Surrogate-model predictions

Within ML-predicted DFT (r2SCAN), interstitial platinum diffusion in zinc-blende gallium phosphide (q=+2) is found to have a migration barrier of 1.02 eV.
Mo on In's site next to Ti on In's site in bixbyite In2O3 (Ia-3) was studied in surrogate hybrid DFT (HSE06), where its binding energy (positive if they attract) (Mo_In(+3) + Ti_In(+1) → Mo_In–Ti_In(+4)) equals -0.76 eV.
Ge on Mo's site next to N on S's site in 2H-MoS2 (P63/mmc) was studied in ML-predicted hybrid DFT (HSE06), where its binding energy (positive if they attract) (Ge_Mo(-1) + N_S(-1) → Ge_Mo–N_S(-2)) equals -0.3 eV.
Lu on Hf's site next to N on O's site in monoclinic HfO2 (P21/c) was studied in ML-predicted hybrid DFT (HSE06) (remark: shallow levels aren't counted), where its transition level above valence band (+3/+2) equals 1.52 eV.
Within estimated hybrid DFT (HSE06), the (Ca_Ga–Mg_Ga) defect complex in beta-gallium oxide (C2/m) is found to have a binding energy (positive if they attract) (Ca_Ga(+1) + Mg_Ga(0) → Ca_Ga–Mg_Ga(+1)) of 0.72 eV.
The (N_O–Cu_i) defect complex in α-quartz silica (P3_221) was studied in ML-estimated hybrid DFT (HSE06), where its binding energy (positive if they attract) (Fermi level at mid-gap) equals 2.01 eV.
The (Be_Si–N_i) defect complex in diamond cubic silicon was studied in ML-predicted hybrid DFT (HSE06), where its binding energy (positive if they attract) (between neutral defects) equals 2.24 eV.
The (Sn_Al–V_Al) defect complex in alpha-alumina (R-3c) was studied in ML-hybrid DFT (HSE06), where its binding energy (positive if they attract) (between neutral defects) equals 5.61 eV.
Within ML-predicted hybrid DFT (HSE06), interstitial rhenium diffusion in zinc-blende cadmium telluride (q=-1) is found to have a migration barrier of 0.92 eV.
Within estimated hybrid DFT (HSE06), the (Hf_Ga–P_N) defect complex in wurtzite gallium nitride (P6_3mc) is found to have a binding energy (positive if they attract) (Hf_Ga(+1) + P_N(0) → Hf_Ga–P_N(+1)) of -0.22 eV.
The (Zn_Ge–C_i) defect complex in diamond-cubic germanium (Fd-3m) was studied in ML-predicted hybrid DFT (HSE06), where its binding energy (positive if they attract) (Fermi level at the conduction band's bottom) equals 0.42 eV.
Vacancy-mediated indium diffusion on the silicon sublattice in orthorhombic nickel monosilicide was studied in ML-predicted DFT (r2SCAN), where its migration barrier equals 2.02 eV.
The (B_Si–Mg_Si) defect complex in 4H-silicon carbide was studied in ML-predicted hybrid DFT (HSE06) (remark: shallow levels aren't counted), where its transition level above valence band (-2/-3) equals 1.99 eV.
The (S_As–Li_i) defect complex in zinc-blende gallium arsenide (F-43m) was studied in surrogate hybrid DFT (HSE06), where its binding energy (positive if they attract) (S_As(+1) + Li_i(+1) → S_As–Li_i(+2)) equals -0.44 eV.
Within ML-hybrid DFT (HSE06), the (In_Sn–Na_Sn) defect complex in α-tin monoxide (P4/nmm) (remark: shallow levels aren't counted) is found to have a transition level above valence band (0/-1) of 0.11 eV.
Within ML-hybrid DFT (HSE06), Nb on Si's site next to interstitial Cl in HfSiO4 (I41/amd) is found to have a binding energy (positive if they attract) (Nb_Si(+1) + Cl_i(+1) → Nb_Si–Cl_i(+2)) of 0.18 eV.